Surrogate-model predictions

ThGe(100) [Fm-3m] covered by ErAs(100) [Fm-3m]; estimated r2SCAN+rVV10; work of interfacial separation: 1.27 J/m^2